Estimates, from a fitted model

ML-estimated ΔH_f [eV/atom]
cesium tetrafluoroaurate | -1.88
Ag2Si4O9 (space group P-1) | -2.52
titanium triselenide (space group P-1) | -1.00
PTl | 0.00
Sc0.87Ti0.13Al3 | -0.46
Tb2V2Bi3AuO14 | -2.20
Fe5F2 | -0.90
LuOF (space group P21/c) | -4.19